In place of calculations or measurements, all entries below give a machine-learned model's estimate of what the named method would yield. Some random noise has been added.

As for HfSiO$_4$(100) coated with Pt(001), with 1.3e15 H atoms per square centimetre at the boundary (remark: not checked against measurements), the relaxed work of separation (cost per unit area of detaching the film, with the impurity on the more favourable face) with ML-predicted r2SCAN meta-GGA comes out at 0.1 J m⁻².
The table lists the ML-predicted HSE06 hybrid DFT E_b (neutral pair from neutral constituents, > 0 is attractive) for the Li_i-Pd_i complex in cubic Sc2O3 as 0.9 eV.
Property: binding energy (positive if they attract) (between neutral defects); system: Ca at a substitutional site adjacent to an interstitial H atom in germanium (Ge); ML-predicted HSE06 hybrid DFT value: 1.96 eV.
The ML-predicted HSE06 hybrid DFT number for the interstitial trapping energy (energy before capture minus energy after, neutral charge states throughout) of the defect in diamond-cubic Ge (Fd-3m) made by adding O at an interstitial site to the dopant-decorated vacancy MgV is 2.0 eV.
Method: ML-predicted HSE06 hybrid DFT; property: trap binding energy (last interstitial only, all species neutral, positive if trapped); structure: a vacancy with one Te on neighbouring lattice sites in Si-I with a single Pd interstitial attached; value: about 3.51 eV.
Based on ML-predicted HSE06 hybrid DFT, the E_b for neutral defects (positive means attraction) for Cu on Ge's site next to N on Ge's site in diamond-cubic Ge (Fd-3m) is estimated at about 1.4 eV.
